Surrogate-model predictions

Compound, Functional, Remark, Ideal work of separation (W_sep) [J/m²]
I4/mcm Ba3SiO5(001) on Cmcm Gd3NbO7(010), ML-predicted r2SCAN+rVV10, -, 1.69
P63/mmc La (0001)/P-3m1 HfS2 (0001), ML-predicted r2SCAN+rVV10, this method failed a lab check: work of separation, 2.05
Fm-3m Ag (111)/Fm-3m Co2MnSi (110), ML-predicted r2SCAN+rVV10, -, 2.58
P4/mmm CoPt (001)/P21/m ZrTe3 (001), ML-predicted r2SCAN+rVV10, -, 1.81